A fitted model's guesses for possibly hypothetical materials.

| compound | space group | case | functional | remark | result |
|---|---|---|---|---|---|
| Sc3Pb on amorphous Al2O3 | - | - | ML-DFT (r2SCAN) | a learned potential made the glass; this method failed a lab check | effective work function 3.42 eV |
| ZnPtAsO6 | P-31c | (0001) surface | ML-DFT (r2SCAN) | - | vacuum work function 6.96 eV |
| A15 Ta3Sb | - | (111) surface | ML-DFT (r2SCAN) | - | γ_surf 2.18 J/m^2 |
| Sr7Nb14SnC15 | R-3m | - | ML-r2SCAN, quasi-harmonic to first order | - | average linear CTE at 300 K (r2SCAN) 6.9 ppm/K |
| Pd(111)/MgO(100), coincidence cell 2 | - | - | ML-r2SCAN+rVV10 with HSE06 band edges | this method failed a lab check | Schottky barrier height for electrons 4.12 eV |
| melt-quenched amorphous Zr15Nb8.8Ta5.3Lu2.2O68.7 | - | - | ML-DFT (r2SCAN) | a learned potential made the glass | ε(0) 21.8 |
| WAs2S2 | Pc | - | ML-r2SCAN+rVV10 | without LO-TO splitting | top zone-centre optical mode 429 1/cm |
| VCr2Ga | Pm | (10-1) surface | ML-r2SCAN+rVV10 | - | vacuum work function 4.26 eV |
| Ba2InSnS5 | Cmc21 | - | ML-hybrid DFT (HSE06) | - | estimated bandgap 0.00 eV |
| W3Lu electrode on a-SiO2 | - | - | ML-DFT (r2SCAN) | a learned potential made the glass | unrelaxed Wad 2.53 J/m^2 |
| I4/mmm Ba2PbO4(112) on Fm-3m Ir(111) | - | - | ML-r2SCAN+rVV10 | this method failed a lab check | ideal work of separation (W_sep) 2.06 J/m^2 |
| Ni3Pd2P5 | P21/c | (100) surface | ML-RPBE | - | adsorption energy of atomic sulfur at the GGA-RPBE level -0.23 eV |